ML estimates for known or invented materials (not calculations).

CaSc4S7 in Cm, at 300 K / ML-DFT-r2SCAN / isotopically pure lattice thermal conductivity: 2.3 W m⁻¹ K⁻¹
InAgCuZr in F-43m, interchange of one In atom and one Ag atom, charge: 0 / ML-DFT-r2SCAN / E_f (close antisite pair): 0.7 eV
Pb4C3TiO12 in P-6, Pb vacancy (V(Pb)) diffusion, ion charge: 2, path: the easiest / ML-HSE06 on a learned potential's paths / migration energy barrier: 1.5 eV
CaSnO3/SrGe0.25Ti0.75O3 interface grown on Ba0.5Pb0.5TiO3(001) / an ML model of a dielectric-dependent hybrid + spin-orbit coupling (remark: this method failed a lab check) / CBO (SrTi0.75Ge0.25O3 relative to CaSnO3): -0.4 eV
(101) Ti6TlO4N4 surface in P21/m / ML-DFT-r2SCAN / workfunction: 3.5 eV
Ni6Al7Mg6Ca5 in P63/mmc / ML-r²SCAN, from the Fermi surface / average plasma frequency: 2.7 eV
LaMg6Mn3 in P21/m / ML-DFT-r2SCAN / Drude plasma energy ħΩ_p: 2.2 eV
CoSi/c-BN(110) Schottky contact / ML-DFT-r2SCAN / specific interfacial energy: 4.3 J/m²
ErH2/GaSb(100) Schottky contact / ML-DFT-r2SCAN / specific interfacial energy: 0.2 J/m²
RhY4Te2Se in P2/m / ML-DFT-r2SCAN / shear modulus: 34 GPa
C14H16S4 in P-1, for T = 300 K / ML-DFT-r2SCAN / isotopically pure lattice thermal conductivity: 1.8 W m⁻¹ K⁻¹
Sm2HgSe2Br2F2 in P-1 / ML-r²SCAN and r²SCAN+rVV10 / static k value: 13
MgHfZn4 in Pmmm / ML-DFT-r2SCAN / formation energy per atom: -0.2 eV atom⁻¹
(10-1) Fe2K4O5 surface in C2/c / ML-r²SCAN+U / surface formation energy: 0.5 J/m²
MgPSe3(0001)/Si(110) interface, coincidence cell 2 / ML-r²SCAN+rVV10 with HSE06 band edges / VBO (MgPSe3 relative to Si): -1.1 eV
Y3LuO6 in C2, S(O) defect / ML-DFT-HSE06 (remark: further charges may be stable) / donor level (+1/0) above Ev: 1.2 eV